Estimates only: a machine-learned model predicted what each named method would give, and no value below is a calculation or measurement. Some random noise has been added.

Our ML-r2SCAN+rVV10 estimate of the relaxed separation energy per unit area for the gold(111)/C40-structured vanadium disilicide (0001) boundary decorated with 1.9 atoms/nm² of H (remark: this method has passed no lab check, and failed one on pairs that react) is about 2.25 J m-2.
With ML-r²SCAN, the segregation energy (energy change on moving the dopant from inside the semiconductor to its most stable interface site) for an interstitial Cr atom at the interface that silicon(111) forms with gallium (remark: an idealized interface) is about -1.4 eV.
Q: What is the ML-r²SCAN relaxed separation work for a film of cobalt aluminide (110) on Al-terminated aluminium diboride-structured aluminum diboride (0001) with N impurities at 3.5e14 cm⁻² at the interface (remark: not checked against measurements)? A: 2.4 J m-2.
Applied to the Au_i defect bound to a monovacancy with three Se substituted in its first shell in diamond-cubic Ge (Fd-3m) (remark: all defects neutral), ML-HSE gives the interstitial trapping energy as 2.0 eV.
For Pt at an interstitial site attached to the Bi3V complex in Si (remark: all defects neutral), we find the ML-HSE binding energy of the added interstitial to be 0.94 eV.
For reference, the ML-r²SCAN segregation energy (minimum dopant energy over interface sites minus its energy within the semiconductor) for a single S interstitial at the plane of contact between lutetium (hcp) and silicon(110) (remark: an idealized interface) is -4.8 eV.
Next is gold(111) on FeSi-structured cobalt monosilicide (110) with 6.2e14 S atoms per square centimetre between them (remark: not checked against measurements), where ML-r²SCAN puts the relaxed work of separation (impurity left on the energetically preferred surface) at about 0.4 J m-2.
If ML-r²SCAN is used for the ZrRh3/silicon(001) heterointerface hosting Cu at an interstitial site (remark: an idealized interface), the resulting segregation energy (negative when the best interface site is more stable than a site inside the semiconductor) is -1.2 eV.
ML-HSE | a defect pair in monolayer molybdenum ditelluride with the S adatom next to a vacant Te site | neutral-pair binding energy | about 4.5 eV
Using ML-HSE, we find that the binding energy (positive if they attract) (between neutral defects) for Cu on Hf's site next to P on O's site in HfO2 (Pca21) is 4.34 eV.
Question: For a vanadium interstitial defect neighboring a Cl substitutional in Si-I, what is the pairing energy (neutral pair from neutral constituents, isolated defects minus complex) in ML-HSE? Answer: about 1.80 eV.
The ML-r²SCAN value of the best-site segregation energy (interface minus semiconductor interior) for Na at an interstitial site at the plane of contact between lanthanum monoselenide and silicon(111) (remark: an idealized interface) is -2.7 eV.
Modelling Au on Ge's site next to Y on Ge's site in zinc-blende SiGe (F-43m, an ordered alloy) with ML-HSE, one finds that the binding energy (positive = bound) for neutral pair from neutral constituents is 1.1 eV.
At the ML-HSE level, the E_bind (neutral pair from neutral constituents, > 0 is attractive) for interstitial Pd next to interstitial Ru in rutile GeO2 (P42/mnm) is about 0.71 eV.
For the binding energy E_b (positive if bound) for neutral pair from neutral constituents for Cd on Si's site next to Sc on Hf's site in HfSiO4 (I41/amd), the ML-HSE value is about -0.2 eV.
ML-HSE E<sub>bind</sub> (neutral defects, positive = bound) for the zirconium-iron pair (Zr<sub>i</sub>–Fe<sub>i</sub>) in ferroelectric orthorhombic HfO<sub>2</sub>: about 0.5 eV.
Property: relaxed separation work; system: tungsten(110) deposited over 13.9 atoms/nm² of B on delafossite-structured PtCoO2(11-20) (remark: this method has passed no lab check, and failed one on pairs that react); ML-r2SCAN+rVV10 value: 3.5 J m-2.
